Output of a DFT surrogate (not calculations).

Compound & Symmetry & Functional & Specific heat at constant volume at 298 K [J/(g K)] \\
\hline
F6LiNaTc & P1, no. 1 & ML-r2SCAN meta-GGA & 0.775 \\
Br12Cl2Eu7 & P-6, no. 174 & ML-r2SCAN meta-GGA & 0.243 \\
F3MgRb & Pnma, no. 62 & ML-r2SCAN meta-GGA & 0.656 \\
Zn4OSe3 & P-43m & ML-r2SCAN meta-GGA & 0.358 \\